Estimated by a model fitted to DFT

{"formula": "hafnium oxide", "sg": "Pca2_1, #29", "case": "substitutional La on the Hf site adjacent to a Li interstitial defect (La(Hf)–Li(i))", "xc": "ML-predicted DFT-HSE06", "remark": "shallow levels aren't counted", "(−2/−3) triple acceptor level above the valence band [eV]": 6.03}
{"formula": "α-Al2O3", "sg": "R-3c", "case": "Ag on Al's site next to Zn on Al's site", "xc": "ML-predicted DFT-HSE06", "remark": "shallow levels aren't counted", "(+1/0) donor level above the valence band [eV]": 0.64}
{"formula": "zinc blende gallium phosphide", "case": "gallium divacancy (V(Ga)–V(Ga))", "xc": "estimated DFT-HSE06", "remark": "shallow levels aren't counted", "(−2/−3) triple acceptor level above the valence band [eV]": 1.35}
{"formula": "c-indium oxide", "case": "substitutional Ta on the In site adjacent to a F interstitial defect (Ta(In)–F(i))", "xc": "ML-estimated DFT-HSE06", "remark": "shallow levels aren't counted", "(+2/+1) double donor level above the valence band [eV]": 0.31}
{"formula": "diamond cubic silicon", "sg": "Fd-3m, #227", "case": "Ge substitutional adjacent to a Pt substitutional (Ge(Si)–Pt(Si))", "xc": "ML-DFT-HSE06", "remark": "shallow levels aren't counted", "(0/−1) acceptor level above the valence band [eV]": 0.93}
{"formula": "rutile germanium dioxide", "case": "substitutional Ga on the Ge site adjacent to substitutional In on the Ge site (Ga(Ge)–In(Ge))", "xc": "ML-DFT-HSE06", "remark": "shallow levels aren't counted", "(0/−1) acceptor level above the valence band [eV]": 0.63}
{"formula": "bixbyite scandium oxide", "case": "O monovacancy adjacent to a Mn interstitial defect (V(O)–Mn(i))", "xc": "surrogate DFT-HSE06", "remark": "shallow levels aren't counted", "(+5/+4) transition level above the valence band [eV]": 1.27}
{"formula": "4H-silicon carbide", "case": "substitutional Sb on the Si site adjacent to substitutional Sr on the C site (Sb(Si)–Sr(C))", "xc": "ML-estimated DFT-HSE06", "remark": "shallow levels aren't counted", "(+3/+2) triple donor level above the valence band [eV]": 0.44}
{"formula": "carbon", "sg": "Fd-3m, #227", "case": "N substitutional adjacent to a Fe interstitial defect (N(C)–Fe(i))", "xc": "ML-DFT-HSE06", "remark": "shallow levels aren't counted", "(0/−1) acceptor level above the valence band [eV]": 4.72}
{"formula": "diamond-cubic germanium", "sg": "Fd-3m, #227", "case": "Be substitutional adjacent to a Mg substitutional (Be(Ge)–Mg(Ge))", "xc": "ML-estimated DFT-HSE06", "remark": "shallow levels aren't counted", "(−3/−4) transition level above the valence band [eV]": 0.68}
{"formula": "zinc-blende GaAs", "case": "Br on As's site next to F on As's site", "xc": "ML-estimated DFT-HSE06", "remark": "shallow levels aren't counted", "(+2/0) transition level above the valence band [eV]": 0.77}
{"formula": "zircon-type ZrSiO4", "case": "substitutional La on the Zr site adjacent to a Zr monovacancy (La(Zr)–V(Zr))", "xc": "ML-estimated DFT-HSE06", "remark": "shallow levels aren't counted", "(+1/0) donor level above the valence band [eV]": 0.64}
{"formula": "h-boron nitride", "case": "substitutional As on the N site adjacent to substitutional Mg on the B site (As(N)–Mg(B))", "xc": "ML-predicted DFT-HSE06", "remark": "shallow levels aren't counted", "(+1/0) donor level above the valence band [eV]": 2.31}
{"formula": "2H-MoS2", "sg": "P63/mmc", "case": "Fe on Mo's site next to Hf on Mo's site", "xc": "surrogate DFT-HSE06", "remark": "shallow levels aren't counted", "(0/−1) acceptor level above the valence band [eV]": 0.18}
{"formula": "HZO", "sg": "Pc, #7", "case": "substitutional Ag on the Hf site adjacent to substitutional Be on the Hf site (Ag(Hf)–Be(Hf)), atomically ordered alloy", "xc": "ML-DFT-HSE06", "remark": "shallow levels aren't counted", "(+1/0) donor level above the valence band [eV]": 0.68}
{"formula": "wurtzite zinc oxide", "sg": "P6_3mc, #186", "case": "substitutional Nb on the Zn site adjacent to substitutional S on the O site (Nb(Zn)–S(O))", "xc": "ML-estimated DFT-HSE06", "remark": "shallow levels aren't counted", "(+3/+2) triple donor level above the valence band [eV]": 1.46}
{"formula": "CaF2", "sg": "Fm-3m", "case": "C on F's site next to interstitial vanadium (V, which isn't a vacancy)", "xc": "ML-predicted DFT-HSE06", "remark": "shallow levels aren't counted", "(+4/+2) transition level above the valence band [eV]": 3.27}
{"formula": "rutile tin dioxide", "case": "substitutional C on the O site adjacent to a Be interstitial defect (C(O)–Be(i))", "xc": "ML-DFT-HSE06", "remark": "shallow levels aren't counted", "(+8/+6) transition level above the valence band [eV]": 0.75}
{"formula": "zinc blende SiGe", "case": "substitutional O on the Si site adjacent to substitutional vanadium on the Ge site, atomically ordered alloy", "xc": "ML-estimated DFT-HSE06", "remark": "shallow levels aren't counted", "(+1/0) donor level above the valence band [eV]": 0.6}
{"formula": "w-aluminum nitride", "case": "substitutional Li on the Al site adjacent to substitutional Mn on the Al site (Li(Al)–Mn(Al))", "xc": "estimated DFT-HSE06", "remark": "shallow levels aren't counted", "(+1/0) donor level above the valence band [eV]": 0.75}
{"formula": "2H-tungsten diselenide", "case": "substitutional Al on the W site adjacent to a H interstitial defect (Al(W)–H(i))", "xc": "surrogate DFT-HSE06", "remark": "shallow levels aren't counted", "(−1/−2) double acceptor level above the valence band [eV]": 0.59}
{"formula": "alpha-quartz silica", "sg": "P3_221, #154", "case": "substitutional Lu on the Si site adjacent to substitutional Mg on the Si site (Lu(Si)–Mg(Si))", "xc": "surrogate DFT-HSE06", "remark": "shallow levels aren't counted", "(−1/−2) double acceptor level above the valence band [eV]": 4.38}
{"formula": "CuAu-I ordered InGaAs2", "sg": "P-4m2", "case": "Ni on In's site next to Re on Ga's site, an ordered alloy", "xc": "ML-predicted DFT-HSE06", "remark": "shallow levels aren't counted", "(0/−1) acceptor level above the valence band [eV]": 0.63}
{"formula": "bixbyite yttrium oxide", "case": "substitutional Al on the Y site adjacent to substitutional Sn on the Y site (Al(Y)–Sn(Y))", "xc": "ML-predicted DFT-HSE06", "remark": "shallow levels aren't counted", "(+1/−1) transition level above the valence band [eV]": 3.96}
{"formula": "wurtzite gallium nitride", "case": "substitutional Mn on the Ga site adjacent to substitutional Mn on the Ga site (Mn(Ga)–Mn(Ga))", "xc": "ML-predicted DFT-HSE06", "remark": "shallow levels aren't counted", "(0/−1) acceptor level above the valence band [eV]": 1.69}
{"formula": "cubic gallium antimonide", "case": "Mn interstitial defect adjacent to a N interstitial defect (Mn(i)–N(i))", "xc": "ML-estimated DFT-HSE06", "remark": "shallow levels aren't counted", "(+1/0) donor level above the valence band [eV]": 0.26}
{"formula": "zircon-type hafnium silicate", "case": "substitutional Fe on the Hf site adjacent to substitutional Ti on the Hf site (Fe(Hf)–Ti(Hf))", "xc": "surrogate DFT-HSE06", "remark": "shallow levels aren't counted", "(−2/−3) triple acceptor level above the valence band [eV]": 4.64}
{"formula": "β-gallium oxide", "sg": "C2/m, #12", "case": "substitutional N on the O site adjacent to the O self-interstitial (N(O)–O(i))", "xc": "ML-estimated DFT-HSE06", "remark": "shallow levels aren't counted", "(0/−1) acceptor level above the valence band [eV]": 2.54}
{"formula": "zinc blende aluminum arsenide", "sg": "F-43m, #216", "case": "aluminum divacancy (V(Al)–V(Al))", "xc": "ML-predicted DFT-HSE06", "remark": "shallow levels aren't counted", "(−1/−2) double acceptor level above the valence band [eV]": 1.05}
{"formula": "β-silicon nitride", "case": "substitutional Mn on the Si site adjacent to substitutional S on the N site (Mn(Si)–S(N))", "xc": "ML-predicted DFT-HSE06", "remark": "shallow levels aren't counted", "(−1/−2) double acceptor level above the valence band [eV]": 5.38}
{"formula": "hexagonal La2O3", "sg": "P-3m1", "case": "Be on La's site next to Ni on La's site", "xc": "ML-DFT-HSE06", "remark": "shallow levels aren't counted", "(−3/−4) transition level above the valence band [eV]": 4.39}
{"formula": "IGZO", "sg": "P2/m, #10", "case": "substitutional Hf on the Ga site adjacent to a Zn antisite on the Ga site (Hf(Ga)–Zn(Ga)), atomically ordered alloy", "xc": "surrogate DFT-HSE06", "remark": "shallow levels aren't counted", "(+1/0) donor level above the valence band [eV]": 0.27}